Machine-learning estimates, not calculations

The vacancy-W pair (Va_{Hf}–W_{Hf}) in HfO₂ (Pca2₁) was studied in ML-predicted hybrid DFT (HSE06), where its pair binding energy (positive = bound) for (W_{Hf}-Va_{Hf})¹⁺ formed from W_{Hf}²⁺ + Va_{Hf}¹⁻ equals 0.82 eV.
Within estimated hybrid DFT (HSE06), the H-Sn pair (Hᵢ–Sn_{Al}) in AlN is found to have a pair binding energy (positive = bound) for (Sn_{Al}-Hᵢ)²⁻ formed from Sn_{Al}¹⁻ + Hᵢ¹⁻ of -0.09 eV.